Approximate values from a learned model for real and hypothetical materials:

We ran ML-HSE06 on amorphous Ta40Si39Al21 oxide (remark: a learned potential made the glass) and found that its estimated band gap Eg including band-tail states is 4.88 eV.